Surrogate-model predictions

{"formula": "P6/mmm YGa2(11-20) on P63/mcm Zr5Ge3(0001)", "xc": "ML-predicted r²SCAN+rVV10", "work of separation [J/m²]": 2.83}
{"formula": "P3221 SiO2(01-11) on P213 RuSi(100)", "xc": "ML-predicted r²SCAN+rVV10", "work of separation [J/m²]": 1.71}